Estimated by a model fitted to DFT

Pca21 ZrO2(110) on P42/nmc HfO2(100) by ML-estimated r2SCAN+rVV10 => W_sep 3.38 J m-2
L12 Ni3Si (100)/rhombohedral B (01-12) by ML-estimated r2SCAN+rVV10 (remark: this method failed a lab check: work of separation) => W_sep 4.6 J m-2